Surrogate-model predictions

Within ML-predicted HSE06, the Cu_i-N_i complex in monoclinic HfO2 is found to have a binding energy (positive if they attract) (between neutral defects) of 3.28 eV.